ML estimates for real and hypothetical materials.

| Compound | Space group | Functional | B0 [GPa] |
|---|---|---|---|
| hexagonal Sc3MgN2 | P6_3/mmc | ML-r2SCAN | 98 |